{"compound": "CuLa₃As", "space_group": "Pnma, No. 62", "method": "ML-r²SCAN+rVV10", "cohesive energy with spin-orbit coupling [eV/atom]": 4.69}
{"compound": "MnHgSeO₆", "space_group": "P3̄1c, No. 163", "method": "ML-r²SCAN+U", "net magnetic moment [μB per atom]": 0.000}